Estimated by a model fitted to DFT

Calculations on Fm-3m TaN(100) on I4/mmm TaNi2(001) with ML-r2SCAN+rVV10 yield a work of separation (WoS) of 3.72 J/m2.
Calculations on Cmcm Sr2Ta2O7(010) on Cmcm DyCl3(001) with ML-r2SCAN+rVV10 yield a work of separation (WoS) of 0.26 J/m2.
With ML-r2SCAN+rVV10, we obtain for ZrB12(100) [Fm-3m] deposited on YB12(100) [Fm-3m] a work of separation (WoS) of 5.4 J/m2.
With ML-r2SCAN+rVV10, we obtain for LiGa(100) [Fd-3m] deposited on YCuS2(100) [Pnma] (remark: this method failed a lab check: work of separation) a work of separation (WoS) of 0.85 J/m2.
Calculations on C(110) [Fd-3m] deposited on Ba2ZrS4(001) [I4/mmm] with ML-r2SCAN+rVV10 yield a work of separation (WoS) of 0.96 J/m2.
With ML-r2SCAN+rVV10, we obtain for Zr(0001)/M′-fergusonite-structured YTaO4(−111) (remark: this method failed a lab check: a work of adhesion's change between two substrates) an interfacial cleavage energy of 2 J/m2.
With ML-r2SCAN+rVV10, we obtain for PdCu3(110) [Pm-3m] deposited on Ti5Te4(110) [I4/m] a work of separation (WoS) of 1.84 J/m2.
With ML-r2SCAN+rVV10, we obtain for Pm-3m ZrRh3(111) on I41/amd ScPO4(110) (remark: this method failed a lab check: work of separation) a work of separation (WoS) of 1.47 J/m2.
With ML-r2SCAN+rVV10, we obtain for Pnma Ir3Si4(100) on I-42d MgSiAs2(100) (remark: this method failed a lab check: work of separation) a work of separation (WoS) of 2.34 J/m2.
Calculations on LaTe(100) [Fm-3m] deposited on Ni(110) [Fm-3m] with ML-r2SCAN+rVV10 yield a work of separation (WoS) of 2.45 J/m2.
Calculations on V3Sb(110) [Pm-3n] deposited on Nb2Se3(10-1) [P2_1/m] with ML-r2SCAN+rVV10 yield a work of separation (WoS) of 2.96 J/m2.
Calculations on Fm-3m Ag(100) on P63/mmc SrCuAs(10-10) with ML-r2SCAN+rVV10 (remark: this method failed a lab check: work of separation) yield a work of separation (WoS) of 1.2 J/m2.